# Values estimated by a neural network for known or invented materials (not simulated directly)

La3ScNb2C3 (space group P3m1)
functional: ML-r2SCAN
elastic constant (C44): 13.3 GPa

Dy8As3P3 (space group R-3m, #166)
functional: ML-r2SCAN
elastic constant (C44): 46.1 GPa

Zr4HfScSi4 (space group P4/m, #83)
functional: ML-r2SCAN
elastic constant (C44): 111.4 GPa

Si2TeS2 (space group P2_1/m, #11)
functional: ML-r2SCAN
elastic constant (C44): 10.0 GPa

La4GeBi2Se2O9 (space group Pbcm)
functional: ML-r2SCAN+rVV10
elastic constant (C44): 39.4 GPa

Al3Pd4Zn (space group P4/mmm, #123)
functional: ML-r2SCAN
elastic constant (C44): 87.8 GPa

W2Zn4MnF18 (space group R-3, #148)
functional: ML-r2SCAN+U
elastic constant (C44): 30.6 GPa

Sr3MgIn2O9 (space group Pnna)
functional: ML-r2SCAN+U
elastic constant (C44): 55.0 GPa